P63/mmc PtSn(10-10) on Cmcm Fe3Al2Si4(001), fit 3
functional: ML-r2SCAN+rVV10
contact potential difference Φ(film) − Φ(substrate): 0.36 eV

WNi2ZnO6 (space group R3)
functional: ML-r2SCAN+U shifted to the HSE06 gap
refractive index for 589 nm light polarised parallel to the c-axis: 2.27

CaCdHfTe4 (space group P4122)
functional: ML-r2SCAN
elastic modulus: 36.8 GPa

Au4Ag6CuIn9Ti3Y6 (space group Pmmn)
functional: ML-r2SCAN
ε2 at 5 eV excluding the intraband (Drude) term: 7.10